Rough figures, taken from calculations and perturbed at random

Br migration by the interstitial mechanism in BAs (F-43m) (zinc-blende, charge +1) was studied in approximate r2SCAN meta-GGA, where its 3D migration barrier equals 1.09 eV.
Within approximate r2SCAN meta-GGA, V$_{O}$-mediated F$_{O}$ diffusion in rhombohedral lithium tantalate (q = +3) (remark: The guest and the vacancy have formal charges of one sign, so they may repel, and be kept together only by the definition) is found to have a 3D migration barrier of 1.36 eV.
Migration of the Mg interstitial in bixbyite yttria (q = +2) was studied in approximate r2SCAN meta-GGA, where its 3D migration barrier equals 0.68 eV.
Within approximate r2SCAN meta-GGA, Ru migration by the interstitial mechanism in MoS2 (P63/mmc) (bulk 2H, charge 0) (remark: At the highest saddle the closed shell isn't the lowest electronic state; If the spin changes on the way, to 2 unpaired electrons, the barrier in r2SCAN could be as low as 0.87 eV; If the spin changes on the way, to 2 unpaired electrons, the barrier in HSE06 could be as low as 0.78 eV) is found to have a ΔE$_{m}$ for migration in the (0 0 1) plane of 1.34 eV.